# ML estimates for possibly hypothetical materials

Calculations on ScLa10Ge2BS17 (space group #139) with ML-PBEsol yield a magnetization M of 0.000 μB per atom.
Calculations on Li2FeHfP4O14 (space group #1) with ML-r²SCAN+U yield a magnetization M of 0.137 μB per atom.